Surrogate-model predictions

{"compound": "monoclinic Ni₃Sn₄ (100)/rhombohedral NdAlO₃ (011̄2)", "method": "ML-estimated r²SCAN+rVV10", "remark": "this method failed a lab check: work of separation", "W_sep [J/m2]": 1.45}
{"compound": "fcc Co (110)/monoclinic SrBi₂O₄ (100)", "method": "ML-estimated r²SCAN+rVV10", "remark": "this method failed a lab check: work of separation", "W_sep [J/m2]": 1.22}